| Crystal | Symmetry | Functional | Estimated band-gap energy [eV] |
|---|---|---|---|
| CH3NH3C4H5O6 | P1 | ML-HSE06 | 6.43 |
| GeLa2Sn4Y3 | P-4m2 | ML-HSE06 | 0.00 |
| Al2BaO6Th | P-1 | ML-HSE06 | 5.82 |
| AgGa7Gd8O24 | P21/m | ML-GW (G0W0 from r2SCAN) | 1.87 |
| Bi2InS4Te2Tl3 | P-3m1 | ML-HSE06 | 0.71 |
| Al4C4CaO16Sn | P-3 | ML-HSE06 | 5.38 |
| La2SbS | P4/nmm | ML-HSE06 | 0.00 |
| BrCl5Rb6 | P-62m | ML-HSE06 | 5.86 |